Within an ML model of the study of a defect (r2SCAN+rVV10, against HSE06's band edges), a H interstitial defect in Be4PoTe3 in P-43m, cubic (remark: further charges may be stable) is found to have a ΔEf of the defect at midgap under optimal growth conditions for its formation of 1.64 eV.
Within ML-r2SCAN+rVV10 with HSE06 band edges, a Pm-for-Bi substitution in Bi2S3 in Pnma, orthorhombic (at the chemical potential limit most favorable to the defect) (remark: further charges may be stable) is found to have a formation energy ΔEf with the Fermi level at the center of the bandgap of 0.22 eV.
F on Se's site in Sn2P2Se6 in P21/c (in the growth that favours it most) was studied in ML-r2SCAN+rVV10 with HSE06 band edges (remark: further charges may be stable), where its formation energy ΔEf with the Fermi level at the center of the bandgap equals 0.84 eV.
Within ML-r2SCAN+rVV10 with HSE06 band edges, Be on B's site in BSe in R-3m (in the growth that favours it most) (remark: further charges may be stable) is found to have a formation energy ΔEf with the Fermi level at the center of the bandgap of 0.24 eV.